# Output of a DFT surrogate for known or invented materials

At the ML-r²SCAN+rVV10 level, GeS3 (C2, #5) (absolute temperature 300 K) shows a median free path (heat carriers) of 16.8 nm. According to ML-r²SCAN+U, FeO6Y3 (Cmc21, #36) (absolute temperature 300 K) has a median free path (heat carriers) of 44 nm. According to ML-r²SCAN+rVV10, Ba2MgSiSe4 (I-42m) (at 300 K) has a median free path (heat carriers) of 13.3 nm. At the ML-r²SCAN level, AlMnSm3Te7 (P63, #173) (absolute temperature 300 K) shows a median free path (heat carriers) of 29.4 nm. According to ML-r²SCAN, BaGa4O8Sr (Imm2, #44) (absolute temperature 300 K) has a median free path (heat carriers) of 13.4 nm. According to ML-r²SCAN, Hf2O10Sn4Ti (Cmcm, #63) (absolute temperature 300 K) has a median free path (heat carriers) of 24.3 nm. At the ML-r²SCAN level, KHSO3 (P-1) (at 300 K) shows a median free path (heat carriers) of 5.5 nm. According to ML-r²SCAN+rVV10, BaY2Si2S8 (Cc) (at 300 K) has a median free path (heat carriers) of 10.3 nm.